Pd(111) on ReO3(110) (rhenium trioxide structure) was studied in ML-r2SCAN+rVV10 (remark: this method failed a lab check), where its work of separation W_sep equals 0.73 J m-2.

Within ML-r2SCAN+rVV10, Sr(111) on MgSiN2(100) (remark: this method failed a lab check) is found to have a work of separation W_sep of 1.74 J m-2.

Nb(110) on ZnWO4(010) was studied in ML-r2SCAN+rVV10 (remark: this method failed a lab check), where its work of separation W_sep equals 2.06 J m-2.

Within ML-r2SCAN+rVV10, Na(110) on Sc2Si2O7(110) (remark: this method failed a lab check) is found to have a work of separation W_sep of 0.52 J m-2.

Within ML-r2SCAN+rVV10, CuAu(101) on BaF2(111) (remark: this method failed a lab check) is found to have a work of separation W_sep of 0.48 J m-2.

W(110) on ReO3(110) was studied in ML-r2SCAN+rVV10 (remark: this method failed a lab check), where its work of separation W_sep equals 2.78 J m-2.

K(110) on CaWO4(001) was studied in ML-r2SCAN+rVV10 (remark: this method failed a lab check), where its work of separation W_sep equals 0.40 J m-2.

Rh(001) on Ta2O5(110) (B-type pentoxide structure) was studied in ML-r2SCAN+rVV10 (remark: this method failed a lab check), where its work of separation W_sep equals 1.50 J m-2.

Within ML-r2SCAN+rVV10, Cd(0001) on Sr-terminated SrZrO3(101) (remark: this method failed a lab check) is found to have a work of separation W_sep of 0.69 J m-2.

Within ML-r2SCAN+rVV10, Au(111) on PtSi(111) (remark: this method failed a lab check) is found to have a work of separation W_sep of 2.25 J m-2.

Ir(111) on SrF2(111) was studied in ML-r2SCAN+rVV10 (remark: this method failed a lab check), where its work of separation W_sep equals 0.54 J m-2.

Zn(0001) on KCl(001) was studied in ML-r2SCAN+rVV10 (remark: this method failed a lab check), where its work of separation W_sep equals 0.29 J m-2.

CuAu(101) on NaCl(110) was studied in ML-r2SCAN+rVV10 (remark: this method failed a lab check), where its work of separation W_sep equals 0.52 J m-2.

RuAl(110) on NbO(110) was studied in ML-r2SCAN+rVV10 (remark: this method failed a lab check), where its work of separation W_sep equals 3.35 J m-2.

Within ML-r2SCAN+rVV10, Pb(001) on HfN(110) (remark: this method failed a lab check) is found to have a work of separation W_sep of 1.79 J m-2.

Pt3Sn(111) on RuSi(110) was studied in ML-r2SCAN+rVV10 (remark: this method failed a lab check), where its work of separation W_sep equals 3.31 J m-2.

Ag(001) on Al2SiO5(101) was studied in ML-r2SCAN+rVV10 (remark: this method failed a lab check), where its work of separation W_sep equals 0.60 J m-2.

Tl(0001) on WSi-terminated W5Si3(110) was studied in ML-r2SCAN+rVV10 (remark: this method failed a lab check), where its work of separation W_sep equals 1.87 J m-2.

Within ML-r2SCAN+rVV10, Cu(111) on SiO2(001) (α-cristobalite structure) (remark: this method failed a lab check) is found to have a work of separation W_sep of 1.62 J m-2.

Within ML-r2SCAN+rVV10, Ir(111) on Mo-terminated Mo3Si(110) (remark: this method failed a lab check) is found to have a work of separation W_sep of 5.31 J m-2.

Within ML-r2SCAN+rVV10, NiAl(110) on bixbyite-type In2O3(110) (remark: this method failed a lab check) is found to have a work of separation W_sep of 1.86 J m-2.

Co(0001) on ZnAl2O4(001) was studied in ML-r2SCAN+rVV10 (remark: this method failed a lab check), where its work of separation W_sep equals 1.07 J m-2.

Ag(001) on MgGa2O4(001) was studied in ML-r2SCAN+rVV10 (remark: this method failed a lab check), where its work of separation W_sep equals 0.74 J m-2.

Pd(111) on NbC(001) (rock salt structure) was studied in ML-r2SCAN+rVV10 (remark: this method failed a lab check), where its work of separation W_sep equals 3.15 J m-2.

Within ML-r2SCAN+rVV10, Pt3Sn(111) on β-silicon nitride-type Si3N4(10−10) (remark: this method failed a lab check) is found to have a work of separation W_sep of 2.35 J m-2.

Within ML-r2SCAN+rVV10, Zn(0001) on Ti-terminated PbTiO3(100) (remark: this method failed a lab check) is found to have a work of separation W_sep of 0.71 J m-2.

Cr(110) on HfC(110) was studied in ML-r2SCAN+rVV10 (remark: this method failed a lab check), where its work of separation W_sep equals 4.64 J m-2.

TiN(001) on Ca-terminated CaZrO3(010) was studied in ML-r2SCAN+rVV10 (remark: this method failed a lab check), where its work of separation W_sep equals 1.12 J m-2.

Within ML-r2SCAN+rVV10, Cu(111) on HfC(001) (remark: this method failed a lab check) is found to have a work of separation W_sep of 2.50 J m-2.

Ag(001) on CaZrO3(001) was studied in ML-r2SCAN+rVV10 (remark: this method failed a lab check), where its work of separation W_sep equals 0.84 J m-2.

Within ML-r2SCAN+rVV10, Zn(0001) on Ti5Si3(10−10) (remark: this method failed a lab check) is found to have a work of separation W_sep of 2.32 J m-2.

Within ML-r2SCAN+rVV10, Na(110) on Ta2O5(100) (B-type pentoxide structure) (remark: this method failed a lab check) is found to have a work of separation W_sep of 0.94 J m-2.